Crystal, Space group, Functional, Predicted band gap [eV]
LaNaFr2Cl6, Fm-3m, ML-HSE06, 6.49